Within ML-r²SCAN+rVV10, tetragonal InPt8 (I4/mmm) is found to have a D(E_F) of 1.1 per eV per atom. NiRh2 (Cmcm) was studied in ML-r2SCAN, where its D(E_F) equals 1.3 per eV per atom. trigonal IrSb11 (P3m1) was studied in ML-r²SCAN+rVV10, where its D(E_F) equals 0.17 per eV per atom. Within ML-r2SCAN, La3Pd4Zn2 (C2/m) is found to have a D(E_F) of 0.6 per eV per atom.